A fitted model's guesses for possibly hypothetical materials (not calculations).

film of rhombohedral BaTiF6(01-12) on rhombohedral Bi2Se3(0001)
functional: ML-r2SCAN+rVV10 with HSE06 band edges
valence-band offset (film minus the substrate): -4.66 eV

Sn(100) coating on Ti-terminated Ti2AlN(0001) (211 MAX type)
functional: ML-r2SCAN+rVV10
remark: this method failed a lab check
separation work: 3.44 J/m2